Learned estimates of DFT results for materials that may not exist:

Calculations on the Cu (111)/delafossite-structured CuAlO₂ (011̄2) interface with ML-r2SCAN+rVV10 (remark: this method failed a lab check) yield a work of separation of 1.2 J/m². Calculations on the Ir (111)/rock salt-structured BaO (001) interface with ML-r2SCAN+rVV10 (remark: this method failed a lab check) yield a work of separation of 1.0 J/m². Calculations on the TiN (001)/HfO₂ (100) (polar orthorhombic hafnia type) interface with ML-r2SCAN+rVV10 (remark: this method failed a lab check) yield a work of separation of 1.6 J/m². With ML-r2SCAN+rVV10, we obtain for the Ti (0001)/rutile-structured RuO₂ (110) interface (remark: this method failed a lab check) a work of separation of 6.0 J/m². Calculations on the Rh (001)/rock salt-structured NbN (001) interface with ML-r2SCAN+rVV10 (remark: this method failed a lab check) yield a work of separation of 3.7 J/m². With ML-r2SCAN+rVV10, we obtain for the Cr (110)/B-terminated aluminium diboride-structured ZrB₂ (0001) interface (remark: this method failed a lab check) a work of separation of 5.8 J/m². Calculations on the CuAu (101)/δ-MoN-structured MoN (101̄1) interface with ML-r2SCAN+rVV10 (remark: this method failed a lab check) yield a work of separation of 2.6 J/m². With ML-r2SCAN+rVV10, we obtain for CuPd(110) on MgWO4(010) (wolframite structure) (remark: this method failed a lab check) a work of separation of 0.8 J/m². With ML-r2SCAN+rVV10, we obtain for the Pt₃Sn (111)/rock salt-structured NbN (110) interface (remark: this method failed a lab check) a work of separation of 3.2 J/m². With ML-r2SCAN+rVV10, we obtain for the Tl (0001)/orthorhombic perovskite-structured SrHfO₃ (001) interface (remark: this method failed a lab check) a work of separation of 0.6 J/m². Calculations on the TiN (001)/Al-terminated aluminium diboride-structured AlB₂ (101̄4) interface with ML-r2SCAN+rVV10 (remark: this method failed a lab check) yield a work of separation of 1.6 J/m². Calculations on the Li (110)/TiO₂ (101) (anatase type) interface with ML-r2SCAN+rVV10 (remark: this method failed a lab check) yield a work of separation of 1.8 J/m². Calculations on the TiAl (101)/FeB-structured ZrSi (210) interface with ML-r2SCAN+rVV10 (remark: this method failed a lab check) yield a work of separation of 3.0 J/m². Calculations on V(110) on NiGe(111) (MnP structure) with ML-r2SCAN+rVV10 (remark: this method failed a lab check) yield a work of separation of 4.0 J/m². Calculations on the Al₃Sc (111)/ilmenite-structured MgTiO₃ (101̄4) interface with ML-r2SCAN+rVV10 (remark: this method failed a lab check) yield a work of separation of 1.1 J/m². With ML-r2SCAN+rVV10, we obtain for W(110) on PdCoO2(01−12) (delafossite structure) (remark: this method failed a lab check) a work of separation of 3.5 J/m². With ML-r2SCAN+rVV10, we obtain for the Al₃Sc (111)/tugarinovite-structured MoO₂ (010) interface (remark: this method failed a lab check) a work of separation of 2.6 J/m². With ML-r2SCAN+rVV10, we obtain for the Pt (001)/α-MoB-structured WB (110) interface (remark: this method failed a lab check) a work of separation of 4.4 J/m². Calculations on the Ta (110)/B-terminated aluminium diboride-structured TiB₂ (0001) interface with ML-r2SCAN+rVV10 (remark: this method failed a lab check) yield a work of separation of 6.6 J/m². With ML-r2SCAN+rVV10, we obtain for Ru(0001) on Pt2Si(112) (ThH2 structure) (remark: this method failed a lab check) a work of separation of 4.0 J/m². Calculations on the AgMg (110)/Ga₂O₃ (0001) (corundum type) interface with ML-r2SCAN+rVV10 (remark: this method failed a lab check) yield a work of separation of 1.8 J/m². With ML-r2SCAN+rVV10, we obtain for the Al (111)/rhombohedral perovskite-structured LaAlO₃ (101̄0) interface (remark: this method failed a lab check) a work of separation of 1.0 J/m². Calculations on the Na (110)/trigonal boria-structured B₂O₃ (011̄1) interface with ML-r2SCAN+rVV10 (remark: this method failed a lab check) yield a work of separation of 0.3 J/m². Calculations on Sn(100) on ThO2(111) (fluorite structure) with ML-r2SCAN+rVV10 (remark: this method failed a lab check) yield a work of separation of 0.6 J/m².